{"formula": "TiRaS3", "sg": "I-43m", "xc": "ML-GW (G0W0@r²SCAN)", "estimated band gap in the presence of spin-orbit coupling [eV]": 0.79}
{"formula": "MgMnSc2O6", "sg": "P21/c", "xc": "ML-r²SCAN+U", "max. phononic bandgap width [cm-1]": 3}